{"compound": "LiHf2N3", "space_group": "P63/mmc", "system": "N vacancy", "method": "ML-DD-RSH-CAM", "remark": "further charges may be stable", "transition level ε(0/−) measured from the VBM [eV]": 2.93}
{"compound": "Ag3Ge3P6Sn2", "space_group": "I-43m", "system": "Te_P defect", "method": "ML-r2SCAN with HSE06 band edges", "remark": "further charges may be stable", "transition level ε(0/−) measured from the VBM [eV]": 0.41}
{"compound": "wurtzite-kesterite Cu2S4SiZn", "system": "Li_Zn defect", "method": "ML-HSE06", "remark": "further charges may be stable", "transition level ε(0/−) measured from the VBM [eV]": 0.15}
{"compound": "BeSe2Zn", "space_group": "Pna2_1", "system": "Zn_Se defect", "method": "ML-r2SCAN+rVV10 with HSE06 band edges", "remark": "further charges may be stable", "transition level ε(0/−) measured from the VBM [eV]": 2.43}
{"compound": "Al3F12LiRb2", "space_group": "R-3m", "system": "F_i defect", "method": "ML-r2SCAN with HSE06 band edges", "remark": "further charges may be stable", "transition level ε(0/−) measured from the VBM [eV]": 3.32}
{"compound": "InLiO8W3", "space_group": "P3m1", "system": "In_W defect", "method": "ML-HSE06", "remark": "further charges may be stable", "transition level ε(0/−) measured from the VBM [eV]": 1.83}
{"compound": "(H3O)Cl·5H2O", "space_group": "Pbcm", "system": "C_O defect", "method": "ML-DD-RSH-CAM", "remark": "further charges may be stable", "transition level ε(0/−) measured from the VBM [eV]": 7.37}
{"compound": "Ce3La6N10", "space_group": "R-3m", "system": "N_i defect", "method": "ML-r2SCAN with HSE06 band edges", "remark": "further charges may be stable", "transition level ε(0/−) measured from the VBM [eV]": 1.05}
{"compound": "wurtzite-derived CdGeN2", "system": "N_i defect", "method": "ML-r2SCAN with HSE06 band edges", "remark": "further charges may be stable", "transition level ε(0/−) measured from the VBM [eV]": 2.29}
{"compound": "Bi4SrTe7", "space_group": "P-3m1", "system": "V_Te defect", "method": "ML-DD-RSH-CAM", "remark": "further charges may be stable", "transition level ε(0/−) measured from the VBM [eV]": 0.81}
{"compound": "AlGaO3", "space_group": "Amm2", "system": "P_Ga defect", "method": "ML-HSE06", "remark": "further charges may be stable", "transition level ε(0/−) measured from the VBM [eV]": 5.08}
{"compound": "Ga4O8Si", "space_group": "C2/m", "system": "Zn_Ga defect", "method": "ML-HSE06", "remark": "further charges may be stable", "transition level ε(0/−) measured from the VBM [eV]": 0.82}